Machine-learning estimates, not calculations

According to ML-predicted r2SCAN+rVV10, HfSi(001) deposited on TbZn(111) has a work of separation of 2.62 J m-2.
According to ML-predicted r2SCAN+rVV10, TlBiS₂(101̄1) deposited on Ca₂PI(0001) has a work of separation of 0.32 J m-2.
At the ML-predicted r2SCAN+rVV10 level, Zr₅Te₆(101̄1) deposited on Rh(100) shows a work of separation of 2.73 J m-2.
At the ML-predicted r2SCAN+rVV10 level, Fd-3m Ti2C(100) on Im-3m W(100) shows a work of separation of 6.51 J m-2.
At the ML-predicted r2SCAN+rVV10 level, ScAl₃(100) deposited on CuScO₂(112̄0) (remark: this method failed a lab check: work of separation) shows a work of separation of 1.57 J m-2.
According to ML-predicted r2SCAN+rVV10, Fm-3m LaTe(100) on P-3m1 Co2AlSi2(11-20) has a work of separation of 1.68 J m-2.
According to ML-predicted r2SCAN+rVV10, HfRu(100) deposited on Pt₂Si(100) has a work of separation of 4.45 J m-2.
At the ML-predicted r2SCAN+rVV10 level, TiB₂(101̄2) deposited on SmRh(100) shows a work of separation of 4.26 J m-2.
At the ML-predicted r2SCAN+rVV10 level, Ta₂C(011̄1) deposited on BeTe(110) (remark: this method failed a lab check: work of separation) shows a work of separation of 1.71 J m-2.
At the ML-predicted r2SCAN+rVV10 level, R-3c Zr3O(10-11) on I41md TaAs(103) shows a work of separation of 2.79 J m-2.
According to ML-predicted r2SCAN+rVV10, TeO₃(112̄0) deposited on tetragonal HfO₂(100) has a work of separation of 1.83 J m-2.
At the ML-predicted r2SCAN+rVV10 level, Ni₃Sn₄(100) deposited on NbP(001) shows a work of separation of 3.81 J m-2.